{"compound": "Ge-Si-As glass (29 at.% Si and 22 at.% As, balance Ge)", "method": "ML-r2SCAN+D3", "remark": "a learned potential made the glass", "form. energy [eV atom⁻¹]": -0.2}
{"compound": "Nb(110) on Ta-ended TaN(10−12) (tungsten carbide structure)", "method": "ML-r2SCAN+rVV10", "remark": "this method failed a lab check", "work of separation [J m⁻²]": 4.2}